Machine-learning estimates, not calculations

estimated r²SCAN+rVV10 gives Pm-3m SrHg(111) on Fm-3m LaSb(100) a W_sep of 1.09 J m⁻².
estimated r²SCAN+rVV10 predicts that Pnma Cr3C2(101) on Fm-3m Ir(100) has a W_sep of 5.63 J m⁻².
estimated r²SCAN+rVV10 gives the tetragonal SrNb4O6 (001)/cubic TbHg (100) interface a W_sep of 2.32 J m⁻².
estimated r²SCAN+rVV10 gives the L12 CuAu3 (100)/stannite Cu2CdSnTe4 (001) interface (remark: this method failed a lab check: work of separation) a W_sep of 1.36 J m⁻².
estimated r²SCAN+rVV10 gives the tetragonal RbAlF4 (100)/tetragonal RbN3 (101) interface a W_sep of 0.56 J m⁻².
estimated r²SCAN+rVV10 predicts that P-31c Ti3O(0001) on Fm-3m BaF2(111) (remark: this method failed a lab check: work of separation) has a W_sep of 1.12 J m⁻².
estimated r²SCAN+rVV10 predicts that Fd-3m LaMg2(111) on Fm-3m Th(111) has a W_sep of 2.01 J m⁻².
estimated r²SCAN+rVV10 gives the pyrite-type PdAs2 (111)/B2 HoRh (111) interface a W_sep of 3.4 J m⁻².
estimated r²SCAN+rVV10 gives the orthorhombic YSi (111)/cubic Laves phase HfMo2 (110) interface a W_sep of 3.17 J m⁻².
estimated r²SCAN+rVV10 gives the hexagonal Co (10-10)/orthorhombic SrSn (001) interface a W_sep of 1.84 J m⁻².
estimated r²SCAN+rVV10 predicts that the bcc Cr (100)/hexagonal TaB2 (10-12) interface has a W_sep of 3.7 J m⁻².
estimated r²SCAN+rVV10 gives the tetragonal Ca4Sb2O (001)/tetragonal BAsO4 (100) interface a W_sep of 0.64 J m⁻².
estimated r²SCAN+rVV10 predicts that P-3m1 TiTe2(0001) on F-43m InSb(110) (remark: this method failed a lab check: work of separation) has a W_sep of 0.24 J m⁻².
estimated r²SCAN+rVV10 gives Fd-3m TiW(100) [bcc (100)] on Fm-3m TaN(100) a W_sep of 5.44 J m⁻².
estimated r²SCAN+rVV10 gives I4/mcm CuAl2(211) on Fm-3m Al(111) a W_sep of 2.18 J m⁻².
estimated r²SCAN+rVV10 predicts that the tetragonal CuGaTe2 (110)/tetragonal CuInSe2 (110) interface has a W_sep of 1.01 J m⁻².